Surrogate-model predictions

crystal	functional	remark	interfacial work of separation [J/m^2]
P63/mmc Ti2AlN(0001) on Pm-3m LaB6(111)	ML-predicted r2SCAN+rVV10	-	4.15
NbAs (001)/ZrOS (100) junction	ML-predicted r2SCAN+rVV10	this method failed a lab check: work of separation	2.25
RhSi (001) (FeSi structure)/Na (110) interface	ML-predicted r2SCAN+rVV10	this method has passed no lab check, and failed one on pairs that react	1.46
TiC (100)/LuIr<sub>2</sub> (110) junction	ML-predicted r2SCAN+rVV10	-	3.14
VH<sub>2</sub> (110)/cubic CdSe (100) junction	ML-predicted r2SCAN+rVV10	this method failed a lab check: work of separation	1.01
P-62m Pd2Si(10-10) on P63/mmc Ru(10-10)	ML-predicted r2SCAN+rVV10	-	4.04
Fm-3m Cu(111) on F-43m ZnTe(111)A	ML-predicted r2SCAN+rVV10	this method failed a lab check: work of separation	1.14
Nb<sub>2</sub>GaC (0001)/ScPt<sub>3</sub> (110) junction	ML-predicted r2SCAN+rVV10	-	5.51